# Estimates from a network trained on simulations for possibly hypothetical materials (not simulated directly)

CrNbO5 in C2/c, at 300 kelvin | ML-r2SCAN+U | LTC along the c-axis 4.8 W/m-K
Ca4Mg2Sb6O21 in Imma, at 300 kelvin | ML-DFT (r2SCAN) | LTC along the c-axis 2.35 W/m-K
InPSe2O2 in C2, at 300 kelvin | ML-r2SCAN+rVV10 | LTC along the c-axis 1.91 W/m-K
Na2Er2S(AcS3)2 in P2_1/c, at 300 kelvin | ML-DFT (r2SCAN) | LTC along the c-axis 1.02 W/m-K
BaNiF4 in Cmc2_1, at 300 kelvin | ML-r2SCAN+U | LTC along the c-axis 1.48 W/m-K
CsV3O8 in P2_1/m, at 300 kelvin | ML-DFT (r2SCAN) | LTC along the c-axis 0.85 W/m-K
ZrSn3P2Se6S9 in Pm, at 300 K | ML-r2SCAN+rVV10 | LTC along the c-axis 0.48 W/m-K
BaCa(CO3)2 in Pmc2_1, at 300 kelvin | ML-DFT (r2SCAN) | LTC along the c-axis 1.18 W/m-K
ErAgS2 in Pnma, at 300 kelvin | ML-DFT (r2SCAN) | LTC along the c-axis 1.08 W/m-K
AgBiSnSe4 in I-4, at 300 kelvin | ML-r2SCAN+rVV10 | LTC along the c-axis 0.48 W/m-K
Cu3As2O8 in P-1, at 300 kelvin | ML-DFT (r2SCAN) | LTC along the c-axis 6.6 W/m-K
InNiRhF8 in P-1, at 300 kelvin | ML-r2SCAN+U | LTC along the c-axis 6.4 W/m-K